Rough figures, taken from calculations and perturbed at random.

If you need the free energy of segregation to grain boundaries for indium in gold at 550 K, approximate r2SCAN gives about -0.1 eV.
The short answer is that the approximate r2SCAN free energy of segregation to grain boundaries for antimony in copper at 600 K is about -1.0 eV.
As for Mn in Ir at 850 K, the free energy of segregation to grain boundaries with approximate r2SCAN comes out at -0.04 eV.
With approximate r2SCAN, the free energy of segregation to grain boundaries for scandium in tungsten at 550 K is about -0.8 eV.
